Values estimated by a neural network for materials that may not exist.

| compound | space group | case | functional | remark | result |
|---|---|---|---|---|---|
| Co2Al6Se3S9 | Cc, No. 9 | F at the S position (F_S), in the growth regime where the defect forms most readily | ML-r2SCAN with HSE06 band edges | further charges may be stable | formation energy with Fermi level at valence band top (charge -1) 3.47 eV |
| Sr2Ba2Sb2S | I4/mmm, No. 139 | at 300 kelvin | ML-r2SCAN+rVV10 | - | frequency below which heat is carried (50%) 46.3 cm-1 |
| CuZnO4 | Pnma | - | ML-r2SCAN+U+rVV10 | - | interband ε2 (0.5 eV) 10.7 |
| Rh3RuGa4 | Pm | - | ML-r2SCAN | - | elastic constant (C66) 88.8 GPa |